## bismuth selenide monolayer on an iridium oxide (110) electrode
ML-r2SCAN+rVV10 with HSE06 band edges results
remark: this method failed a lab check
ΦBn: -0.2 eV

## bismuth oxybromide monolayer on a graphite electrode
ML-r2SCAN+rVV10 with HSE06 band edges results
remark: this method failed a lab check
ΦBn: -0.2 eV

## phosphorene monolayer on a 1T-TaS2 electrode
ML-r2SCAN+rVV10 with HSE06 band edges results
remark: this method failed a lab check
ΦBn: 1.2 eV

## monolayer WSi2N4 on TaSe2
ML-r2SCAN+rVV10 with HSE06 band edges results
remark: this method failed a lab check
ΦBn: 2.3 eV

## tin monosulfide monolayer on a ruthenium(10-11) electrode
ML-r2SCAN+rVV10 with HSE06 band edges results
remark: this method failed a lab check
ΦBn: 0.7 eV

## tungsten diselenide monolayer on a Nb2CS2 electrode
ML-r2SCAN+rVV10 with HSE06 band edges results
remark: this method failed a lab check
ΦBn: 1.9 eV

## monolayer WSi2N4 on Co(0001)
ML-r2SCAN+rVV10 with HSE06 band edges results
remark: this method failed a lab check
ΦBn: 1.0 eV

## hafnium disulfide monolayer on an AuIn2(111) electrode
ML-r2SCAN+rVV10 with HSE06 band edges results
remark: this method failed a lab check
ΦBn: 0.3 eV

## monolayer PtTe2 on Os(10-10)
ML-r2SCAN+rVV10 with HSE06 band edges results
remark: this method failed a lab check
ΦBn: 1.1 eV

## antimonene monolayer on a hafnium nitride (100) electrode
ML-r2SCAN+rVV10 with HSE06 band edges results
remark: this method failed a lab check
ΦBn: 0.6 eV

## hafnium diselenide monolayer on a vanadium(110) electrode
ML-r2SCAN+rVV10 with HSE06 band edges results
remark: this method failed a lab check
ΦBn: 0.3 eV

## gallium(II) sulfide monolayer on a magnesium(0001) electrode
ML-r2SCAN+rVV10 with HSE06 band edges results
remark: this method failed a lab check
ΦBn: 0.4 eV

## monolayer arsenene on IrO2(110)
ML-r2SCAN+rVV10 with HSE06 band edges results
remark: this method failed a lab check
ΦBn: 0.7 eV

## h-BN monolayer on a silver(100) electrode
ML-r2SCAN+rVV10 with HSE06 band edges results
remark: this method failed a lab check
ΦBn: 2.5 eV

## antimonene monolayer on a lead(100) electrode
ML-r2SCAN+rVV10 with HSE06 band edges results
remark: this method failed a lab check
ΦBn: 0.7 eV

## bismuth oxyiodide monolayer on a tin(101) electrode
ML-r2SCAN+rVV10 with HSE06 band edges results
remark: this method failed a lab check
ΦBn: -0.4 eV

## bismuth telluride monolayer on a titanium nitride (110) electrode
ML-r2SCAN+rVV10 with HSE06 band edges results
remark: this method failed a lab check
ΦBn: -0.9 eV

## WSSe monolayer (S side down) on a tin(101) electrode
ML-r2SCAN+rVV10 with HSE06 band edges results
remark: this method failed a lab check
ΦBn: 0.5 eV

## WSi2N4 monolayer on a Ta2Se electrode
ML-r2SCAN+rVV10 with HSE06 band edges results
remark: this method failed a lab check
ΦBn: 0.8 eV

## monolayer MoSSe (Se side down) on AuAl2(111)
ML-r2SCAN+rVV10 with HSE06 band edges results
remark: this method failed a lab check
ΦBn: 0.7 eV

## platinum disulfide monolayer on a zirconium ditelluride electrode
ML-r2SCAN+rVV10 with HSE06 band edges results
remark: this method failed a lab check
ΦBn: 0.8 eV

## platinum diselenide monolayer on a cobalt disilicide (111) electrode
ML-r2SCAN+rVV10 with HSE06 band edges results
remark: this method failed a lab check
ΦBn: 0.9 eV

## monolayer WS2 on NiAl(110)
ML-r2SCAN+rVV10 with HSE06 band edges results
remark: this method failed a lab check
ΦBn: 0.7 eV

## MoSSe monolayer (S side down) on a HfSiS electrode
ML-r2SCAN+rVV10 with HSE06 band edges results
remark: this method failed a lab check
ΦBn: 0.5 eV